Compound & Symmetry & System & Theory & Result \\
\hline
CdBeS2 & I-42d & for T = 300 K & ML-DFT (r2SCAN) & phonon thermal conductivity of the isotopically pure crystal 9 W m⁻¹ K⁻¹ \\
Ag2ZnSnO4 & Pc & - & ML-r2SCAN+rVV10 & mean κ_lat at 300 K with no phonon–isotope scattering (r2SCAN phonon BTE) 0.7 W m⁻¹ K⁻¹ \\
lithium cerium tetraphosphate & C2/c & for T = 300 K & ML-r2SCAN+rVV10 & phonon thermal conductivity of the isotopically pure crystal 2.5 W m⁻¹ K⁻¹ \\
hafnium molybdate & C2/c & for T = 300 K & ML-DFT (r2SCAN) & phonon thermal conductivity of the isotopically pure crystal 2.5 W m⁻¹ K⁻¹ \\
KLiBeH4 & Pnma & temperature: 300 & ML-DFT (r2SCAN) & mean κ_lat at 300 K with no phonon–isotope scattering (r2SCAN phonon BTE) 2.2 W m⁻¹ K⁻¹ \\
SrSiS3 & P-1 & for T = 300 K & ML-DFT (r2SCAN) & phonon thermal conductivity of the isotopically pure crystal 0.9 W m⁻¹ K⁻¹ \\
K18HfNbS5NO7 & Pc & temperature: 300 & ML-r2SCAN+rVV10 & mean κ_lat at 300 K with no phonon–isotope scattering (r2SCAN phonon BTE) 0.6 W m⁻¹ K⁻¹ \\
VCu3SiTe5Se2 & Cmm2 & - & ML-r2SCAN+rVV10 & mean κ_lat at 300 K with no phonon–isotope scattering (r2SCAN phonon BTE) 3 W m⁻¹ K⁻¹ \\
Ca3Ti2O7 & P21/c & for T = 300 K & ML-DFT (r2SCAN) & phonon thermal conductivity of the isotopically pure crystal 3.1 W m⁻¹ K⁻¹ \\
Rb2ZnSnTe4 & Fddd & temperature: 300 & ML-r2SCAN+rVV10 & mean κ_lat at 300 K with no phonon–isotope scattering (r2SCAN phonon BTE) 0.4 W m⁻¹ K⁻¹ \\
Zn8Ga7Ge8BN24 & P21 & temperature: 300 & ML-DFT (r2SCAN) & mean κ_lat at 300 K with no phonon–isotope scattering (r2SCAN phonon BTE) 51 W m⁻¹ K⁻¹ \\
SnAu2GeSe3S & P1 & for T = 300 K & ML-r2SCAN+rVV10 & phonon thermal conductivity of the isotopically pure crystal 0.7 W m⁻¹ K⁻¹ \\
C18H16FNO & P21 & at 300 K & ML-DFT (r2SCAN) & phonon thermal conductivity of the isotopically pure crystal 1.4 W m⁻¹ K⁻¹ \\
Al2Zn2SiGeN6 & P61 & - & ML-DFT (r2SCAN) & mean κ_lat at 300 K with no phonon–isotope scattering (r2SCAN phonon BTE) 55 W m⁻¹ K⁻¹ \\
Sr5Sb6O14 & P21/c & at 300 K & ML-DFT (r2SCAN) & phonon thermal conductivity of the isotopically pure crystal 1.2 W m⁻¹ K⁻¹ \\
AgMgBTe3 & C2221 & temperature: 300 & ML-r2SCAN+rVV10 & mean κ_lat at 300 K with no phonon–isotope scattering (r2SCAN phonon BTE) 1.1 W m⁻¹ K⁻¹ \\
Rb4Fe2O5 & P21/c & for T = 300 K & ML-r2SCAN+U & phonon thermal conductivity of the isotopically pure crystal 1.0 W m⁻¹ K⁻¹ \\
K3V3ReAtO12 & P21 & for T = 300 K & ML-r2SCAN+rVV10 & phonon thermal conductivity of the isotopically pure crystal 0.6 W m⁻¹ K⁻¹ \\
K2SiAgMo5Se11 & P3 & - & ML-DFT (r2SCAN) & mean κ_lat at 300 K with no phonon–isotope scattering (r2SCAN phonon BTE) 1.2 W m⁻¹ K⁻¹ \\
Na3Co5O10 & Cm & for T = 300 K & ML-DFT (r2SCAN) & phonon thermal conductivity of the isotopically pure crystal 17 W m⁻¹ K⁻¹ \\
BaCaTe4 & I422 & at 300 K & ML-DFT (r2SCAN) & phonon thermal conductivity of the isotopically pure crystal 1.1 W m⁻¹ K⁻¹ \\
In8SeS5Cl6 & Cm & for T = 300 K & ML-r2SCAN+rVV10 & phonon thermal conductivity of the isotopically pure crystal 0.9 W m⁻¹ K⁻¹ \\
silicon nitride & P3 & temperature: 300 & ML-DFT (r2SCAN) & mean κ_lat at 300 K with no phonon–isotope scattering (r2SCAN phonon BTE) 144 W m⁻¹ K⁻¹ \\
ZnPdS3O8 & P-1 & temperature: 300 & ML-DFT (r2SCAN) & mean κ_lat at 300 K with no phonon–isotope scattering (r2SCAN phonon BTE) 2.4 W m⁻¹ K⁻¹ \\